A fitted model's guesses for materials that may not exist (not first-principles results):

[ML-HSE06 + spin-orbit coupling] interface of SiGe (Ge fraction 0.3125) with SiGe (Ge fraction 0.125) (substrate: Ge(001)) (remark: this method failed a lab check): electron barrier from Si0.6875Ge0.3125 into Si0.875Ge0.125 = -0.16 eV
[ML-HSE06 + spin-orbit coupling] InAs0.5P0.5/MgS on InP(001) (remark: this method failed a lab check): electron barrier from InAs0.5P0.5 into MgS = 1.15 eV
[ML-HSE06 + spin-orbit coupling] interface of MgZnO (Mg fraction 0.125) with AlGaN (Al fraction 0.3125) (substrate: GaN(10−10)) (remark: this method failed a lab check): electron barrier from Mg0.125Zn0.875O into Al0.3125Ga0.6875N = 0.51 eV
[ML-HSE06 + spin-orbit coupling] interface of Ge with Si0.65625Ge0.21875Sn0.125 (substrate: Si0.9375Sn0.0625(001)) (remark: this method failed a lab check): electron barrier from Ge into Si0.65625Ge0.21875Sn0.125 = -0.33 eV
[ML-HSE06 + spin-orbit coupling] interface of In0.75Ga0.25As0.625Sb0.375 with InAlAs (In fraction 0.4375) (substrate: InP(001)) (remark: this method failed a lab check): electron barrier from In0.75Ga0.25As0.625Sb0.375 into In0.4375Al0.5625As = 0.52 eV
[ML-HSE06 + spin-orbit coupling] interface of In0.875Ga0.125As0.125P0.875 with InAsP (P fraction 0.5) (substrate: GaAs(001)) (remark: this method failed a lab check): electron barrier from In0.875Ga0.125As0.125P0.875 into InAs0.5P0.5 = -0.19 eV
[ML-HSE06 + spin-orbit coupling] interface of In0.75Ga0.25As0.5P0.5 with InGaAs (In fraction 0.5) (substrate: InP(001)) (remark: this method failed a lab check): electron barrier from In0.75Ga0.25As0.5P0.5 into In0.5Ga0.5As = -0.12 eV
[ML-HSE06 + spin-orbit coupling] interface of AlAsP (P fraction 0.625) with ZnSe (substrate: InAs0.625P0.375(110)) (remark: this method failed a lab check): electron barrier from AlAs0.375P0.625 into ZnSe = -0.19 eV
[ML-HSE06 + spin-orbit coupling] interface of GaAsSb (Sb fraction 0.5625) with InGaSb (In fraction 0.75) (substrate: GaSb(001)) (remark: this method failed a lab check): electron barrier from GaAs0.4375Sb0.5625 into In0.75Ga0.25Sb = 0.24 eV
[ML-HSE06 + spin-orbit coupling] In0.8125Ga0.1875As/MgS0.3125Se0.6875 on InP(110) (remark: this method failed a lab check): electron barrier from In0.8125Ga0.1875As into MgS0.3125Se0.6875 = 1.09 eV
[ML-HSE06 + spin-orbit coupling] Zn0.875Cd0.125S/Si0.71875Ge0.28125 on Si0.25Ge0.75(001) (remark: this method failed a lab check): electron barrier from Zn0.875Cd0.125S into Si0.71875Ge0.28125 = -0.33 eV
[ML-HSE06 + spin-orbit coupling] interface of GaAsSb (Sb fraction 0.125) with In0.375Al0.625As0.5P0.5 (substrate: GaAs(001)) (remark: this method failed a lab check): electron barrier from GaAs0.875Sb0.125 into In0.375Al0.625As0.5P0.5 = 0.21 eV
[ML-HSE06 + spin-orbit coupling] interface of Zn0.125Cd0.125Mg0.75S0.75Se0.25 with MgS (substrate: GaAs(110)) (remark: this method failed a lab check): electron barrier from Zn0.125Cd0.125Mg0.75S0.75Se0.25 into MgS = 0.39 eV
[ML-HSE06 + spin-orbit coupling] interface of InGaAs (In fraction 0.9375) with AlSb (substrate: InAs(001)) (remark: this method failed a lab check): electron barrier from In0.9375Ga0.0625As into AlSb = 1.37 eV
[ML-HSE06 + spin-orbit coupling] interface of In0.75Ga0.25P0.8125Sb0.1875 with In0.5Al0.0625Ga0.4375As (substrate: InP(001)) (remark: this method failed a lab check): electron barrier from In0.75Ga0.25P0.8125Sb0.1875 into In0.5Al0.0625Ga0.4375As = -0.23 eV
[ML-HSE06 + spin-orbit coupling] In0.125Al0.875P/AlAs0.875P0.125 on GaP(001) (remark: this method failed a lab check): electron barrier from In0.125Al0.875P into AlAs0.875P0.125 = 0.03 eV
[ML-HSE06 + spin-orbit coupling] interface of In0.8125Al0.125Ga0.0625As with InAlAs (In fraction 0.5625) (substrate: InP(001)) (remark: this method failed a lab check): electron barrier from In0.8125Al0.125Ga0.0625As into In0.5625Al0.4375As = 0.43 eV
[ML-HSE06 + spin-orbit coupling] interface of MgSSe (Se fraction 0.4375) with MgSTe (Te fraction 0.9375) (substrate: ZnSe0.5Te0.5(110)) (remark: this method failed a lab check): electron barrier from MgS0.5625Se0.4375 into MgS0.0625Te0.9375 = 0.31 eV
[ML-HSE06 + spin-orbit coupling] In0.3125Ga0.6875As0.1875Sb0.8125/GaAs0.3125P0.4375Sb0.25 on Ge(110) (remark: this method failed a lab check): electron barrier from In0.3125Ga0.6875As0.1875Sb0.8125 into GaAs0.3125P0.4375Sb0.25 = 0.49 eV
[ML-HSE06 + spin-orbit coupling] Sb/GaAs0.6875P0.3125 on Ge0.9Sn0.1(001) (remark: this method failed a lab check): electron barrier from Sb into GaAs0.6875P0.3125 = -0.19 eV
[ML-HSE06 + spin-orbit coupling] interface of CdSSe (Se fraction 0.5625) with GaAsSb (Sb fraction 0.0625) (substrate: AlP0.5625Sb0.4375(001)) (remark: this method failed a lab check): electron barrier from CdS0.4375Se0.5625 into GaAs0.9375Sb0.0625 = 0.36 eV
[ML-HSE06 + spin-orbit coupling] interface of In0.1875Al0.125Ga0.6875As with In0.1875Al0.25Ga0.5625As0.5P0.5 (substrate: GaAs(001)) (remark: this method failed a lab check): electron barrier from In0.1875Al0.125Ga0.6875As into In0.1875Al0.25Ga0.5625As0.5P0.5 = 0.38 eV
[ML-HSE06 + spin-orbit coupling] interface of SiGe (Ge fraction 0.25) with In0.25Ga0.75As0.125P0.875 (substrate: GaAs(001)) (remark: this method failed a lab check): electron barrier from Si0.75Ge0.25 into In0.25Ga0.75As0.125P0.875 = 0.65 eV
[ML-HSE06 + spin-orbit coupling] interface of InAlN (In fraction 0.0625) with AlGaN (Al fraction 0.3125) (substrate: Al0.1875Ga0.8125N(0001)) (remark: this method failed a lab check): electron barrier from In0.0625Al0.9375N into Al0.3125Ga0.6875N = -0.63 eV